Estimated by a model fitted to DFT

With ML-predicted r2SCAN+rVV10, we obtain for NbP(001) [I4₁md] grown on Ag₂BaGeS₄(100) [I-42m] (remark: this method failed a lab check: work of separation) an ideal work of separation (W_sep) of 2.23 J/m^2.

With ML-predicted r2SCAN+rVV10, we obtain for PaAs₂(001) [P4/nmm] grown on ZrCoBi(100) [F-43m] (remark: this method failed a lab check: work of separation) an ideal work of separation (W_sep) of 1.96 J/m^2.

Calculations on PtCoO₂(0001) [R-3m] grown on Ir(110) [Fm-3m] with ML-predicted r2SCAN+rVV10 yield an ideal work of separation (W_sep) of 5.7 J/m^2.

With ML-predicted r2SCAN+rVV10, we obtain for HoHg(111) [Pm-3m] grown on Ru₂B₃(10-11) [P6₃/mmc] an ideal work of separation (W_sep) of 3.38 J/m^2.

With ML-predicted r2SCAN+rVV10, we obtain for Pnma PdSi(011) on I4/mmm TaNi2(112) an ideal work of separation (W_sep) of 4.05 J/m^2.

With ML-predicted r2SCAN+rVV10, we obtain for P63/mmc Mo2GaC(0001) on Pbca ZnSb(001) (remark: this method failed a lab check: work of separation) an ideal work of separation (W_sep) of 2.75 J/m^2.

With ML-predicted r2SCAN+rVV10, we obtain for LiZn(111) [Fd-3m] grown on GdSb(100) [Fm-3m] an ideal work of separation (W_sep) of 1.23 J/m^2.

With ML-predicted r2SCAN+rVV10, we obtain for AlP(110) [F-43m] grown on CaMg₂N₂(0001) [P-3m1] an ideal work of separation (W_sep) of 1.13 J/m^2.

Calculations on PdCu₃(100) [Pm-3m] grown on CsAu(100) [Pm-3m] with ML-predicted r2SCAN+rVV10 (remark: this method failed a lab check: work of separation) yield an ideal work of separation (W_sep) of 1.46 J/m^2.

Calculations on WC(10-10) [P-6m2] grown on LaGa₂(10-12) [P6/mmm] with ML-predicted r2SCAN+rVV10 yield an ideal work of separation (W_sep) of 2.78 J/m^2.

Calculations on PtGe₂(101) [Pnnm] grown on LiGa(110) [Fd-3m] with ML-predicted r2SCAN+rVV10 yield an ideal work of separation (W_sep) of 1.79 J/m^2.

Calculations on Cr₃C(001) [Pnma] grown on CrO₂(101) [P4₂/mnm] with ML-predicted r2SCAN+rVV10 yield an ideal work of separation (W_sep) of 4.14 J/m^2.